Properties predicted by machine learning for possibly hypothetical materials:

When monoclinic Sr2YNbO6 [#14] is calculated with ML-DFT-r2SCAN, the distance to the next valence band is 0.000 eV. We ran ML-r2SCAN+rVV10 on triclinic C26H20As2O2Se4 [#2] and found that its distance to the next valence band is 0.330 eV. When Cs2KH3 [Cmcm] is calculated with ML-r2SCAN+rVV10, the distance to the next valence band is 0.023 eV. When trigonal Ca10(PO4)6Se [#147] is calculated with ML-DFT-r2SCAN, the distance to the next valence band is 0.004 eV. When orthorhombic Nd3Ti2O8Cl [#62] is calculated with ML-DFT-r2SCAN, the distance to the next valence band is 0.000 eV. We ran ML-r2SCAN+rVV10 on Rb2PoBr4Cl2 [I4/mmm] and found that its distance to the next valence band is 0.485 eV. When SrTl2F8 [C2/m] is calculated with ML-DFT-r2SCAN, the distance to the next valence band is 0.022 eV. When Cs2CuSn [Cmcm] is calculated with ML-DFT-r2SCAN, the distance to the next valence band is 0.234 eV. When monoclinic K4Rb4MgNiO6 [#14] is calculated with ML-r2SCAN+rVV10, the distance to the next valence band is 0.001 eV. We ran ML-r2SCAN+rVV10 on Ba6N3ICl2 [P-3m1] and found that its distance to the next valence band is 0.002 eV. We ran ML-r2SCAN+rVV10 on trigonal ThMo2O8 [#164] and found that its distance to the next valence band is 0.001 eV.